Neural-network predictions (not first-principles results)

SrAg2SnSeS3 (P1) by ML-r²SCAN+rVV10 and r²SCAN => electron polaron binding 23 meV
Be3AlN3 (P21/c) by ML-DFT-r2SCAN => electron polaron binding 138 meV
lanthanum orthoantimonate (LaSbO4) (C2/c) by ML-DFT-r2SCAN => electron polaron binding 125 meV
Ag3Ga3SiSe8 (P-4) by ML-DFT-r2SCAN => electron polaron binding 9 meV
Ba2Sb3F15 (C2) by ML-DFT-r2SCAN => electron polaron binding 284 meV
Ba3CaTi2Sn2S10 (P4/mnc) by ML-DFT-r2SCAN => electron polaron binding 70 meV
PbMgO3 (R3c) by ML-DFT-r2SCAN => electron polaron binding 63 meV
C2S (Ca2SiO4) (Imma) by ML-DFT-r2SCAN => electron polaron binding 160 meV
MgP2CS2N4 (Pc) by ML-DFT-r2SCAN => electron polaron binding 134 meV
Na2PSe2S (P1) by ML-r²SCAN+rVV10 and r²SCAN => electron polaron binding 47 meV
AgGaSnS4 (Imma) by ML-DFT-r2SCAN => electron polaron binding 17 meV
Ba4IrO6(O2) (P3_121) by ML-DFT-r2SCAN => electron polaron binding 162 meV